Machine-learning estimates, not calculations

{"formula": "zinc-blende SiGe", "sg": "F-43m", "case": "interstitial K next to interstitial O, an ordered alloy", "xc": "surrogate HSE06", "association energy for neutral defects (energy cost of separating the pair) [eV]": 0.35}
{"formula": "monoclinic gallium oxide", "case": "interstitial Fe complexed with Sr substituting for Ga", "xc": "surrogate HSE06", "remark": "shallow levels aren't counted", "(0/-) acceptor level above the valence band [eV]": 4.05}
{"formula": "α-alumina", "case": "Be substituting for Al complexed with Be substituting for Al", "xc": "ML-estimated HSE06", "remark": "shallow levels aren't counted", "(-/2-) double acceptor level above the valence band [eV]": 2.05}
{"formula": "4H-silicon carbide", "sg": "P6₃mc, #186", "case": "Al substituting for Si complexed with Al substituting for C", "xc": "surrogate HSE06", "association energy for Al_C⁻ + Al_Si⁻ ⇌ (Al_C–Al_Si)²⁻ (energy cost of separating the pair) [eV]": -0.89}